A fitted model's guesses for known or invented materials (not calculations).

an ML model of a dielectric-dependent hybrid + spin-orbit coupling run on junction between LaInO3 and KNbO3 grown on KNb0.75Sb0.25O3(001) (remark: this method failed a lab check) finished: electron barrier from the first layer into the second = -2.1 eV
ML-r²SCAN run on Hf4TiZr3 in Pmm2 finished: plasma frequency = 3.2 eV
ML-r²SCAN run on Ba3N22Si7Ti28 in P4/mmm finished: resistivity at 300 K = 53 μΩ cm
ML-r²SCAN run on TiNiZn3 in Pm-3m finished: bulk modulus = 132 GPa